Estimates for ideal, clean interfaces

Calculations on an α-W(110)/SrNbO₃(010) junction with surrogate r2SCAN+rVV10 yield a work of separation of 2.79 J/m².

With surrogate r2SCAN+rVV10, we obtain for an Ir(110)/Se(101̄0) junction (remark: this method failed a lab check: work of separation) a work of separation of 2.86 J/m².

Calculations on a TbMg(100)/NdCd(110) junction with surrogate r2SCAN+rVV10 yield a work of separation of 1.96 J/m².

With surrogate r2SCAN+rVV10, we obtain for a Ru(0001)/RuO₂(100) junction a work of separation of 2.87 J/m².

With surrogate r2SCAN+rVV10, we obtain for a HfH₂(112)/SiO₂(100) [I4̄2d] junction (remark: this method failed a lab check: work of separation) a work of separation of 2.5 J/m².

Calculations on a CaS(100)/polar orthorhombic ZrO₂(100) junction with surrogate r2SCAN+rVV10 yield a work of separation of 0.59 J/m².

Calculations on a Pt(111)/TiAl₃(101) junction with surrogate r2SCAN+rVV10 yield a work of separation of 5.07 J/m².

With surrogate r2SCAN+rVV10, we obtain for a TiB(001)/Ta(110) junction a work of separation of 4.89 J/m².

Calculations on a RuAl(110) coating on LaInO₃(010) with surrogate r2SCAN+rVV10 (remark: this method failed a lab check: a work of adhesion's change between two substrates) yield a work of separation of 2.55 J/m².

Calculations on Al3Sc(111) on LiYF4(112) (scheelite structure) with surrogate r2SCAN+rVV10 (remark: this method failed a lab check: a work of adhesion's change between two substrates) yield a work of separation of 0.49 J/m².

Calculations on Imm2 Cu2SnTe3(101) on Fm-3m Ag(111) with surrogate r2SCAN+rVV10 yield a work of separation of 1.09 J/m².

Calculations on a VN(100)/TaAs(001) junction with surrogate r2SCAN+rVV10 yield a work of separation of 2.99 J/m².